Machine-learning estimates:

compound & space group & method & states at Fermi level with spin-orbit coupling [per eV per atom] \\
\hline
Au$_2$BiGe & Pmmn, #59 & ML-DFT (r2SCAN) & 0.398 \\
BaNi$_2$PPd$_6$Y$_2$ & Fmmm, #69 & ML-DFT (r2SCAN) & 0.452 \\